Q: What does an ML model of an optimally tuned hybrid with spin-orbit coupling give for Zn2SiO4-IV?
A: The estimated electronic band gap is 6.15 eV.

Task: estimate the ML-HSE06 result for Li3CdGa6O12(O2) (R3m, No. 160).
Answer: estimated electronic band gap 0.66 eV

Q: What does ML-HSE06 give for Sr5Bi2P2 (P-1)?
A: The estimated electronic band gap is 0.59 eV.

Task: estimate the ML-HSE06 result for Bi3TiNbO9 (P21, No. 4).
Answer: estimated electronic band gap 3.82 eV

Task: estimate the ML-HSE06 result for Eu2CsF8 (Immm, No. 71).
Answer: estimated electronic band gap 0.00 eV

Q: What does ML-HSE06 give for Fr6TeSeO6F6 (P-1, No. 2)?
A: The estimated electronic band gap is 4.65 eV.

Task: estimate the ML-HSE06 result for Ba5Ta2O9 (P63/mmc, No. 194).
Answer: estimated electronic band gap 0.16 eV

Q: What does ML-HSE06 give for ScAl6Ir (Pmmn, No. 59)?
A: The estimated electronic band gap is 0.00 eV.